Calculated results with some random noise added

{"compound": "corundum aluminum(III) oxide", "space_group": "R-3c, No. 167", "system": "interstitial gallium diffusion, 1+ charge state", "method": "approximate r²SCAN", "energy barrier for three-dimensional migration [eV]": 1.05}
{"compound": "monoclinic hafnium(IV) oxide", "space_group": "P21/c, No. 14", "system": "tantalum incorporated on the hafnium sublattice complexed with indium incorporated on the hafnium sublattice", "method": "approximate HSE", "(2-/-) charge transition level above the VBM [eV]": 5.71}